Predictions of a model fitted to DFT for possibly hypothetical materials:

Formula; Space group; Functional; Result
W₂Ta₂As; Imm2, #44; ML-r²SCAN; imaginary relative permittivity (2nk) at 633 nm 27.0
Sr2Bi2O2Se3; C2/m; ML-r²SCAN + SOC; r2SCAN gap with SOC 1.07 eV